Values estimated by a neural network for known or invented materials.

Q: What does ML-r2SCAN give for tetragonal silver manganese indium sulfide AgMn2InS4 in I-42m, no. 121?
A: The summed IR intensity ΣI_IR is 2035 km/mol.